According to ML-r²SCAN+rVV10, rhombohedral NaRhO₂ (0001) covered by tetragonal Sn (100) has a shortest film–substrate distance of 3.16 Å.
According to ML-r²SCAN+rVV10, Fm-3m HoTe(100) on F-43m AlP(110) has a shortest film–substrate distance of 2.70 Å.
According to ML-r²SCAN+rVV10, cubic HoTl (110) covered by cubic K (110) has a shortest film–substrate distance of 3.51 Å.
At the ML-r²SCAN+rVV10 level, orthorhombic BiNbO₄ (110) covered by orthorhombic YCuS₂ (100) shows a shortest film–substrate distance of 2.18 Å.
At the ML-r²SCAN+rVV10 level, P63/mmc Zr3Al3C5(0001) on P-4m2 InGaAs2(112) [zincblende (110)] shows a shortest film–substrate distance of 2.45 Å.
According to ML-r²SCAN+rVV10, tetragonal ScVO₄ (101) covered by orthorhombic YScO₃ (001) has a shortest film–substrate distance of 2.00 Å.
According to ML-r²SCAN+rVV10, orthorhombic Bi₂TeO₅ (100) covered by tetragonal Sn (101) has a shortest film–substrate distance of 2.29 Å.
According to ML-r²SCAN+rVV10, rhombohedral NdAlO₃ (0001) covered by orthorhombic TiSi (210) has a shortest film–substrate distance of 1.87 Å.
At the ML-r²SCAN+rVV10 level, rhombohedral InSe (0001) covered by orthorhombic AlInN₂ (010) [wurtzite (10-10)] shows a shortest film–substrate distance of 2.99 Å.
At the ML-r²SCAN+rVV10 level, rhombohedral Bi (011̄2) covered by monoclinic NbAs₂ (001), fit 2 shows a shortest film–substrate distance of 2.84 Å.
According to ML-r²SCAN+rVV10, hexagonal Sc₅Si₃ (101̄0) covered by monoclinic MoO₂ (100) has a shortest film–substrate distance of 2.00 Å.
At the ML-r²SCAN+rVV10 level, P42/mnm TiO2(110) on P63/mmc NiSb(10-10) shows a shortest film–substrate distance of 2.31 Å.
According to ML-r²SCAN+rVV10, trigonal SiO₂ (101̄1) covered by cubic La₂Hf₂O₇ (110), fit 2 has a shortest film–substrate distance of 1.58 Å.
At the ML-r²SCAN+rVV10 level, SrI₂ (0001) [P3̄m1] covered by orthorhombic V₂C (111) shows a shortest film–substrate distance of 2.81 Å.
According to ML-r²SCAN+rVV10, hexagonal Ru (0001) covered by cubic Fe (100) has a shortest film–substrate distance of 2.41 Å.
At the ML-r²SCAN+rVV10 level, orthorhombic LaYO₃ (100) covered by rhombohedral GeTe (112̄0) shows a shortest film–substrate distance of 1.88 Å.